Machine-learning estimates, not calculations

Calculations on hexagonal InGaO3(11-20) on top of rhombohedral BaTiO3(11-20) with ML-estimated r2SCAN+rVV10 yield a work of separation of 1.5 J/m².
With ML-estimated r2SCAN+rVV10, we obtain for cubic ZrB12(100) on top of fcc Ag(100) a work of separation of 2 J/m².
Calculations on C2/m Pt3Si(11-1) on I4/mcm CuAl2(110) with ML-estimated r2SCAN+rVV10 yield a work of separation of 3.8 J/m².
With ML-estimated r2SCAN+rVV10, we obtain for P63/mcm Y5Ge3(10-10) on Pmn21 AgCd2GaS4(010) (remark: this method failed a lab check: work of separation) a work of separation of 2.3 J/m².
With ML-estimated r2SCAN+rVV10, we obtain for BeO(10−10) covered by Cd(0001) (remark: this method failed a lab check: a work of adhesion's change between two substrates) a work of separation of 0.4 J/m².
Calculations on P4/nmm InBi(001) on Fm-3m ZrC(100) with ML-estimated r2SCAN+rVV10 yield a work of separation of 0.8 J/m².
With ML-estimated r2SCAN+rVV10, we obtain for Li2CO3(001) covered by Sr(111) (remark: this method failed a lab check: a work of adhesion's change between two substrates) a work of separation of 0.5 J/m².
Calculations on cubic LaPb3(100) on top of tetragonal Nb5Si3(110) with ML-estimated r2SCAN+rVV10 yield a work of separation of 2.6 J/m².
With ML-estimated r2SCAN+rVV10, we obtain for C49 ZrSi2(021) on top of cubic Co2MnSi(110) a work of separation of 3.3 J/m².
With ML-estimated r2SCAN+rVV10, we obtain for rhombohedral SbI3(10-11) on top of CsCl-type TlCl(110) a work of separation of 0.3 J/m².
Calculations on P4132 Ta3Al2C(100) on I4/mmm MoSi2(001) with ML-estimated r2SCAN+rVV10 yield a work of separation of 4.1 J/m².
Calculations on B2 VTc(100) on top of cubic RuAl(100) with ML-estimated r2SCAN+rVV10 yield a work of separation of 8.8 J/m².
Calculations on cubic ZrRu(110) on top of orthorhombic Pt2Ge3(100) with ML-estimated r2SCAN+rVV10 yield a work of separation of 3.5 J/m².
With ML-estimated r2SCAN+rVV10, we obtain for Fddd Ag2SO4(001) on Ibam SiSe2(100) a work of separation of 0.3 J/m².
Calculations on Fm-3m ZrB12(111) on P63/mmc Na3Sb(0001) with ML-estimated r2SCAN+rVV10 (remark: this method failed a lab check: work of separation) yield a work of separation of 1.2 J/m².
Calculations on I41/amd YSi2(001) on Immm LiC(101) with ML-estimated r2SCAN+rVV10 (remark: this method failed a lab check: work of separation) yield a work of separation of 0.5 J/m².